Machine-learning estimates, not calculations

surrogate HSE06 run on α-Al2O3 [R-3c], C on O's site next to Sb on Al's site finished: binding energy (positive if bound) for (C_O–Sb_Al)^••••• from C_O^••• + Sb_Al^•• = -1.53 eV
surrogate HSE06 run on ordered Hf0.5Zr0.5O2 [Pc], substitutional lanthanum impurity at the zirconium site paired with a zirconium vacancy defect, ordered arrangement of the alloy atoms finished: binding energy (positive if bound) for (La_Zr–v_Zr)^• from La_Zr^• + v_Zr^× = 1.44 eV